Surrogate-model predictions

[ML-r2SCAN+rVV10] film of ScB₂(101̄1) [P6/mmm] on NbRh₃(110) [Pm3̄m]: ideal work of separation = 4.2 J/m^2
[ML-r2SCAN+rVV10] film of TaN(101̄1) [P6̄m2] on GdScO₃(100) [Pnma] (remark: this method failed a lab check: work of separation): ideal work of separation = 2.7 J/m^2
[ML-r2SCAN+rVV10] film of Cu₂SnTe₃(010) [Imm2] on TmNiSb(110) [F4̄3m] (remark: this method failed a lab check: work of separation): ideal work of separation = 1.6 J/m^2
[ML-r2SCAN+rVV10] film of MoP(101̄0) [P6̄m2] on TaNi₃(010) [Pmmn]: ideal work of separation = 4.3 J/m^2
[ML-r2SCAN+rVV10] Ce(001) on MoO2(100) (tugarinovite structure) (remark: this method has passed no lab check, and failed one on pairs that react): ideal work of separation = 3 J/m^2
[ML-r2SCAN+rVV10] film of Pt₂Te₃(0001) [R3̄m] on LaOS(111) [Cmce] (remark: this method failed a lab check: work of separation): ideal work of separation = 0.5 J/m^2
[ML-r2SCAN+rVV10] film of YNi₂(110) [Fd3̄m] on PdCoO₂(0001) [R3̄m]: ideal work of separation = 5 J/m^2
[ML-r2SCAN+rVV10] film of NbB(001) [Cmcm] on Ba₃P₂O₈(0001) [R3̄m] (remark: this method failed a lab check: work of separation): ideal work of separation = 0.8 J/m^2
[ML-r2SCAN+rVV10] P4/mbm Hf3Si2(100) on Fd-3m C(110) (remark: this method failed a lab check: work of separation): ideal work of separation = 4.6 J/m^2
[ML-r2SCAN+rVV10] film of Ir(110) [Fm3̄m] on AlInP₂(112) [P4̄m2] [zincblende (110)] (remark: this method failed a lab check: work of separation): ideal work of separation = 3.3 J/m^2
[ML-r2SCAN+rVV10] film of Hf(101̄0) [P6₃/mmc] on Cs(100) [Im3̄m]: ideal work of separation = 0.8 J/m^2
[ML-r2SCAN+rVV10] film of Mo₂C(010) [Pbcn] on ScAlN₂(010) [Pmc2₁] [wurtzite (10-10)] (remark: this method failed a lab check: work of separation): ideal work of separation = 2.8 J/m^2
[ML-r2SCAN+rVV10] film of TiC(100) [Fm3̄m] on Li₃Sb(100) [Fm3̄m] (remark: this method failed a lab check: work of separation): ideal work of separation = 0.9 J/m^2
[ML-r2SCAN+rVV10] film of LaGa₂(101̄1) [P6/mmm] on ZnO(101̄0) [P6₃mc] (remark: this method failed a lab check: work of separation): ideal work of separation = 1.6 J/m^2
[ML-r2SCAN+rVV10] film of La₂O₃(0001) [P3̄m1] on MnTe(101̄2) [P6₃/mmc]: ideal work of separation = 0.9 J/m^2
[ML-r2SCAN+rVV10] film of HfMo₂(110) [Fd3̄m] on LaGaO₃(001) [Pnma] (remark: this method failed a lab check: work of separation): ideal work of separation = 3.2 J/m^2
[ML-r2SCAN+rVV10] film of ScPd₃(111) [Pm3̄m] on ZnSnF₆(112̄0) [R3̄] (remark: this method failed a lab check: work of separation): ideal work of separation = 1.2 J/m^2
[ML-r2SCAN+rVV10] film of TlF(100) [Pbcm] on BiAlO₃(112̄0) [R3c]: ideal work of separation = 0.4 J/m^2
[ML-r2SCAN+rVV10] Au(001) on top of rhombohedral perovskite-structured LaAlO₃(112̄0) (remark: this method failed a lab check: a work of adhesion's change between two substrates): ideal work of separation = 0.9 J/m^2
[ML-r2SCAN+rVV10] film of CaAg(010) [Cmcm] on YbPd(111) [Pm3̄m]: ideal work of separation = 2.1 J/m^2
[ML-r2SCAN+rVV10] film of LaMg(100) [Pm3̄m] on AlSb(100) [F4̄3m] (remark: this method failed a lab check: work of separation): ideal work of separation = 2.3 J/m^2
[ML-r2SCAN+rVV10] film of Ba₃SnO(100) [Pm3̄m] on Mo₃Ge(100) [Pm3̄n]: ideal work of separation = 2 J/m^2
[ML-r2SCAN+rVV10] I41/amd YSi2(101) on I4/mmm Sr3Ti2O7(001) (remark: this method failed a lab check: work of separation): ideal work of separation = 1.3 J/m^2
[ML-r2SCAN+rVV10] film of C(0001) [P6₃/mmc] on MgO₂H₂(0001) [P3̄m1] (remark: this method failed a lab check: work of separation): ideal work of separation = 0.3 J/m^2
[ML-r2SCAN+rVV10] P-4m2 Ga2AsP(001) [zincblende (100)] on I-4 ZnAl2Se4(100): ideal work of separation = 0.8 J/m^2
[ML-r2SCAN+rVV10] film of YN(100) [Fm3̄m] on RuIn₃(101) [P4₂/mnm]: ideal work of separation = 1.2 J/m^2
[ML-r2SCAN+rVV10] film of TiIr₃(100) [Pm3̄m] on Ba₃V₂O₈(011̄2) [R3̄m] (remark: this method failed a lab check: work of separation): ideal work of separation = 1.2 J/m^2
[ML-r2SCAN+rVV10] P63/mmc TlInS2(0001) on R-3m KErTe2(0001): ideal work of separation = 0.6 J/m^2
[ML-r2SCAN+rVV10] film of ThNi₂(101̄1) [P6/mmm] on CoPt(100) [P4/mmm]: ideal work of separation = 4.4 J/m^2
[ML-r2SCAN+rVV10] film of ThTe(111) [Pm3̄m] on Sc₂Si₂O₇(110) [C2/m] (remark: this method failed a lab check: work of separation): ideal work of separation = 1.5 J/m^2
[ML-r2SCAN+rVV10] film of MoO₂(001) [P4₂/mnm] on Co(110) [Fm3̄m]: ideal work of separation = 2.1 J/m^2
[ML-r2SCAN+rVV10] film of ZrN(100) [Fm3̄m] on Bi₂Ru₂O₇(100) [Fd3̄m]: ideal work of separation = 3 J/m^2